crystal, theory, remark, "conduction band offset (CBO, AlYO₃ minus GaAs) [eV]"
interface between amorphous AlYO₃ and GaAs, ML-r2SCAN with hybrid band edges, a learned potential made the glass; this method failed a lab check, 2.10